{"formula": "LuY3N4", "sg": "Cmmm", "xc": "ML-r²SCAN", "effective hole mass along the crystallographic c axis [m₀]": 0.52}
{"formula": "ordered Zr0.125Ti0.875S2", "sg": "P2/m", "xc": "ML-r2SCAN+rVV10", "effective hole mass along the crystallographic c axis [m₀]": 1.30}
{"formula": "ordered Hg0.5Cd0.5Br", "sg": "R3m", "xc": "ML-r2SCAN+rVV10", "effective hole mass along the crystallographic c axis [m₀]": 1.04}
{"formula": "NH4ZnCl3", "sg": "P6_3", "xc": "ML-r2SCAN+rVV10", "effective hole mass along the crystallographic c axis [m₀]": 3.5}
{"formula": "TlBi11In20O48", "sg": "C2", "xc": "ML-r²SCAN", "effective hole mass along the crystallographic c axis [m₀]": 6.2}
{"formula": "SrHfSi2O7", "sg": "R-3m", "xc": "ML-r²SCAN", "effective hole mass along the crystallographic c axis [m₀]": 4.4}
{"formula": "RbTiI3", "sg": "Cmmm", "xc": "ML-r2SCAN+U+rVV10", "effective hole mass along the crystallographic c axis [m₀]": 3.5}
{"formula": "ordered BeS0.5Se0.5", "sg": "I-42d", "xc": "ML-r²SCAN", "effective hole mass along the crystallographic c axis [m₀]": 0.72}